Estimates, from a fitted model

# ML-estimated thermal conductivity λ [W/(cm K)]; ML-estimated Debye temperature [K]; ML-estimated highest optical phonon frequency [cm-1]
Mg0.85Ni0.15CO3: 0.054 670 1570
ScCuSe2: 0.0216 250 266
EuFe2BrO4: 0.0458 310 707
AgCoSe2: 0.0444 210 267
CsAlSe2: 0.0104 140 411
Ba5Hf4O13: 0.0426 450 620
F14Mn2Se: 0.0134 240 793
tetragonal Tl4AuI6 (P4nc): 0.00263 95 143
Te1.84O0.16Br: 0.0062 140 400
orthorhombic Ba4TaAlO8 (Cmmm): 0.0152 350 752
AlNi2.1Ga0.9: 0.54 390 312
Cd4Pd9: 0.78 250 211
Gd2STe2: 0.0111 210 250
tetragonal CaFe2Sn1.97P0.03 (I4/mmm): 0.0479 260 265
orthorhombic Sn3Ru1.9Rh0.1 (Pbcn): 0.0270 310 264
ZnGe0.2Sn0.8As2: 0.0443 290 259